a-Al0.5Hf0.29La0.21O1.645 by ML-r²SCAN+rVV10 (remark: a learned potential made the glass) => volumetric mass density 5.96 g/cm³
HgAl2Cl8 [C2/c] by ML-r²SCAN+rVV10 => hole effective mass 7.3 m₀
orthorhombic K2Se3(110) on rhombohedral NaInS2(10-14) by ML-r²SCAN+rVV10 (remark: this method failed a lab check) => interfacial work of separation 0.32 J m⁻²
Y4Mg3ZnIn3Co8 [R3] by ML-DFT-r2SCAN => K_0 80 GPa